formula  space group  system  method  remark  result
monoclinic Mg3Hg2Se5  C2  H_i  an ML model of the study of a defect (r2SCAN+rVV10, against HSE06's band edges)  further charges may be stable  energy of formation of the defect with the Fermi energy at the gap centre, in the growth limit that favours it 1.10 eV
tetragonal K4Be3Cd2Si4As10  I-4  V_As, in the growth regime where the defect forms most readily  ML-r2SCAN with HSE06 band edges  further charges may be stable  defect formation energy at mid-gap 1.63 eV
orthorhombic Cu2CdZrSe4  Pmn2_1  S_i  an ML model of the study of a defect (r2SCAN, against HSE06's band edges)  further charges may be stable  energy of formation of the defect with the Fermi energy at the gap centre, in the growth limit that favours it 1.77 eV
YBiO3  R3c  Cl on O's site, in the growth that favours it most  ML-r2SCAN with HSE06 band edges  further charges may be stable  defect formation energy at mid-gap 1.86 eV